Approximate values from a learned model for known or invented materials:

With an ML model of the study of adsorption in HSE06 (starting from r2SCAN's structures), we obtain for the (010) surface plane of FeGaMgNiO$_5$ (space group Cm) an adsorption energy E$_{ads}$ of H$_2$O calculated with the HSE06 hybrid functional of -1.18 eV.
With ML-r2SCAN+rVV10, we obtain for strontium actinium indium sulfide (Sr$_2$AcInS$_5$) (space group Cmc2$_1$) a modulus of elasticity in shear of 24.3 GPa.
Calculations on cesium silver aluminum fluoride (CsAgAlF$_6$) (space group Pnma) with ML-r²SCAN yield a heat of formation of -2.87 eV/atom.
Calculations on Ca(111) on a TaB(101) (CrB structure) substrate with ML-r2SCAN+rVV10 (remark: this method failed a lab check) yield an interfacial work of separation of 2.26 J m-2.
With ML-r²SCAN, we obtain for AcCoO3 (space group Pnma) an estimated E$_g$ of 0.39 eV.
Calculations on cesium potassium lithium bromide (CsK$_2$Li$_3$Br$_6$) (space group C2/m) with ML-r2SCAN+rVV10 yield a conduction-band effective mass of 0.39 m₀.
With ML-r2SCAN+rVV10, we obtain for Y(0001) on a KMgF$_3$(110) (cubic perovskite structure) substrate (remark: this method failed a lab check) an interfacial work of separation of 0.95 J m-2.
With ML-r2SCAN+rVV10, we obtain for a film of ScAl$_3$(111) (Pm$\bar{3}$m) on NbB(010) (Cmcm) (remark: this method failed a lab check) an interfacial work of separation of 3.83 J m-2.
With ML-r2SCAN+U and HSE06, we obtain for titanium manganese oxide (TiMn$_3$O$_8$) (space group C2) a clamped-ion dielectric permittivity ε(∞) of 6.19.
Calculations on Ba2LaCrO6 (space group C2/m, No. 12) with ML-r2SCAN+U and HSE06 yield a clamped-ion dielectric permittivity ε(∞) of 5.18.
Calculations on a film of TiN(100) (Fm$\bar{3}$m) on Cu(100) (Fm$\bar{3}$m) with ML-r2SCAN+rVV10 (remark: this method failed a lab check) yield an interfacial work of separation of 1.78 J m-2.
Calculations on scandium nickel nitride (Sc$_3$NiN) (space group P4/mmm) with ML-GGA-PBEsol yield a bulk modulus B of 121 GPa.
With ML-r2SCAN+rVV10 with HSE06 band edges, we obtain for the AlF$_3$(01$\bar{1}$2) (R$\bar{3}$c)/Lu$_2$O$_3$(110) (Ia$\bar{3}$) heterojunction a valence band offset of AlF$_3$ with respect to Lu$_2$O$_3$ of -4.45 eV.
Calculations on amorphous W54In29Nb17 oxide with ML-r²SCAN (remark: a learned potential made the glass) yield a static k value of 11.8.
Calculations on a Zn antisite on the Ga site (Zn$_{\mathrm{Ga}}$) in Ga$_2$P$_2$SZn (space group Pmn2$_1$) with ML-DD-RSH-CAM (remark: further charges may be stable) yield a trap level E$_t$ − E$_v$ (+/0) of 0.03 eV.
With ML-r²SCAN, we obtain for scandium boride (ScB$_4$) (space group P4/mbm) a heat of formation of -0.50 eV/atom.